Values estimated by a neural network:

Calculations on Zr6V9P5 [P-3m1, no. 164] with ML-GGA-PBEsol yield a phonon-limited resistivity at 300 K of 85 μΩ cm.

With ML-r²SCAN, we obtain for CaZn2Hf2Pt2 [Pnnm, no. 58] a phonon-limited resistivity at 300 K of 48 μΩ cm.